## Ti5Ir4Zn [P4/mmm], (103) surface
ML-r2SCAN results
specific surface energy: 2.04 J m-2

## intermetallic BaCaCu9Au (111) surface [P-43m, cubic]
ML-r2SCAN results
specific surface energy: 0.94 J m-2

## intermetallic FePtIn5 (101) surface [P4/mmm, tetragonal]
ML-r2SCAN results
electron work function: 4.12 eV

## KAmMo2O8 [P312]
ML-r2SCAN results
m_e*: 21.9 mₑ

## cubic SrO(100) on top of cubic Cu3NbS4(110)
ML-r2SCAN+rVV10 with HSE06 band edges results
band offset VBM(SrO) − VBM(Cu3NbS4): -0.63 eV

## NiBa/amorphous ZrO2
ML-r2SCAN results
remark: a learned potential made the glass
unrelaxed work of separation: 2.33 J m-2

## intermetallic ThCu4Al (211) surface [I-43m, cubic]
ML-r2SCAN results
specific surface energy: 1.62 J m-2

## titanium iron cobalt silicide (TiFe4CoSi2) [R3m, rhombohedral]
ML-r2SCAN results
E_f: -0.33 eV per atom

## cesium bismuth fluoride (CsBiF6) [R-3, rhombohedral], (11-20) facet
ML-r2SCAN results
E_vac − E_VBM: 10.06 eV

## gadolinium tantalum oxide (GdTa7O19) [P-6c2, hexagonal], V_O
ML-DD-RSH-CAM results
remark: further charges may be stable
(+1/0) thermodynamic transition level above the valence band edge: 4.72 eV

## intermetallic LaNd3Y2Nb3 [F-43m, cubic]
ML-HSE06 results
remark: 4f levels left out
predicted electronic band gap: 0.00 eV

## amorphous Si51B49 oxynitride with 48% N
ML-r2SCAN+rVV10 results
remark: a learned potential made the glass
ΔE_f: -1.82 eV per atom

## C16H16S2 [P21/c, monoclinic]
ML-r2SCAN+rVV10 results
bulk modulus B_0: 11.1 GPa

## tin vanadium bromide (Sn3VBr8) [R-3m, rhombohedral], (11-26) facet
ML-r2SCAN+rVV10 results
E_vac − E_VBM: 5.60 eV

## NiMg2V2O8 [P21/c]
ML-r2SCAN+U, with HSE06's ε∞ results
ε(0): 8.5

## glassy Ta0.63Nb0.17Ge0.15Bi0.05O2.375
ML-r2SCAN with HSE06's shift results
remark: a learned potential made the glass; this method failed a lab check
predicted Tauc-plot optical bandgap: 4.47 eV

## glassy Pb0.6Ba0.35Bi0.05O1.025
ML-r2SCAN results
remark: a learned potential made the glass
static dielectric constant: 15.7

## copper potassium iodide (CuKI2) [I-42d, tetragonal], (213) facet
ML-r2SCAN+rVV10 results
specific surface energy: 0.23 J m-2

## Ca6ThGa14NiSn5 [P2/m, monoclinic]
ML-r2SCAN results
E_f: -0.44 eV per atom

## melt-quenched amorphous C30Mg68Zn2 (2.475 g/cm3)
ML-r2SCAN+rVV10 results
remark: a learned potential made the glass
ΔE_f: 0.24 eV per atom

## CaMnAsF [P-1, triclinic]
ML-r2SCAN results
remark: without LO-TO splitting
highest Γ-point phonon frequency: 324 1/cm

## amorphous La0.6Ga0.4O0.91N0.39 on GaSb
ML-r2SCAN with hybrid band edges results
remark: a learned potential made the glass; this method failed a lab check
conduction band offset (CBO, La0.6Ga0.4O0.91N0.39 relative to GaSb): 1.45 eV

## BaPd2S3 [P41212], Pd vacancy, in the growth that favours it most
ML-r2SCAN with HSE06 band edges results
remark: further charges may be stable
midgap formation energy: 1.19 eV

## Ba2Mn3Fe6Pt3N5 [I-4m2, tetragonal]
ML-r2SCAN results
predicted electronic band gap: 0.00 eV